Estimated by a model fitted to DFT

orthorhombic BaZnOS(011) on top of hexagonal Nd₂O₃(01-11) / ML-r2SCAN+rVV10 / work of separation: 0.97 J/m^2